Predictions of a model fitted to DFT for materials that may not exist (not first-principles results).

With ML-r²SCAN, we obtain for Sr$_3$N$_2$ (#206) (at 300 K) an ω at 90% κ$_{ph}$ accumulation of 113 1/cm. Calculations on In$_2$Zr$_3$Mg$_3$Te$_3$Se$_{11}$ (#21) with ML-r2SCAN with spin–orbit coupling yield a CB spin-splitting coefficient α of 0.0947 eV Å. Calculations on HgTeF$_6$ (#163) with ML-r2SCAN shifted to the HSE06 gap yield an estimated onset energy in excess of the band gap E$_g$ of 0.419 eV. With ML-r2SCAN with HSE06 band edges, we obtain for ScRu on Si(110) (remark: this method failed a lab check) a p-type SBH of 0.74 eV. Calculations on Fm-3m NaI(110) on F-43m HoAuSn(110), fit 2 with ML-r2SCAN+rVV10 yield an interfacial dipole energy of -1.22 eV. Calculations on AgCuHgSiS4 (I-4) with ML-HSE yield an estimated minimum direct band gap with spin-orbit coupling of 1.42 eV. With ML-r²SCAN, we obtain for Pt$_2$SnCr$_3$ (#194) an elastic stiffness constant C$_{33}$ of 216 GPa. With ML-r2SCAN+rVV10, we obtain for BiPbNaO$_3$ (#11) an estimated logarithmic volume derivative of the minimum direct bandgap of 1.34 eV. With ML-r²SCAN, we obtain for FeTi$_2$N (#194) a largest atom-resolved magnetic moment of 2.47 Bohr magnetons. Calculations on CrN$_2$F$_3$ (#11) with ML-r2SCAN and r2SCAN+rVV10 yield an ionic dielectric constant of 1.74. Calculations on Au$_3$Pt$_3$CuMg (#123) with ML-r²SCAN yield an imaginary part of the dielectric constant due to interband transitions at 0.5 eV of 63. Calculations on Ir$_{14}$Co$_{21}$La$_{10}$ (#162) with ML-r²SCAN yield an average sound velocity of 2.12 km s⁻¹.